rhombohedral NaSmSe2 in R-3m, Cr_Na, growth conditions most conducive to defect formation / ML-r2SCAN+rVV10 with HSE06 band edges (remark: further charges may be stable) / formation energy (charge 0, Fermi level at VBM): 0.81 eV
AuAlS2 in P63/mmc, Al vacancy, in the growth that favours it most / ML-r2SCAN with HSE06 band edges (remark: further charges may be stable) / formation energy (charge 0, Fermi level at VBM): 3.71 eV
dolomite-type MgSn(BO3)2, I_O, growth conditions most conducive to defect formation / ML-r2SCAN with HSE06 band edges (remark: further charges may be stable) / formation energy (charge 0, Fermi level at VBM): 5.43 eV
tetragonal AgBiSe2 in I-42d, Ag_i, growth conditions most conducive to defect formation / ML-r2SCAN with HSE06 band edges (remark: further charges may be stable) / formation energy (charge 0, Fermi level at VBM): 0.86 eV
rhombohedral GaAlP2 in R3m, N_P, growth conditions most conducive to defect formation / ML-r2SCAN with HSE06 band edges (remark: further charges may be stable) / formation energy (charge 0, Fermi level at VBM): 1.38 eV
monoclinic LaPrSc2O6 in C2, La_Sc, growth conditions most conducive to defect formation / ML-r2SCAN with HSE06 band edges (remark: further charges may be stable) / formation energy (charge 0, Fermi level at VBM): 1.31 eV
Ba3Ti2O7 in I4/mmm, Al on Ti's site, in the growth that favours it most / ML-r2SCAN with HSE06 band edges (remark: further charges may be stable) / formation energy (charge 0, Fermi level at VBM): 1.13 eV
cubic InP in F-43m, V_P, growth conditions most conducive to defect formation / ML-r2SCAN+rVV10 with HSE06 band edges (remark: further charges may be stable) / formation energy (charge 0, Fermi level at VBM): 2.09 eV